Surrogate-model predictions

[ML-r²SCAN] 4H-SiC, F–vacancy pair moving on the C sublattice, singly negative: migration barrier = 3.78 eV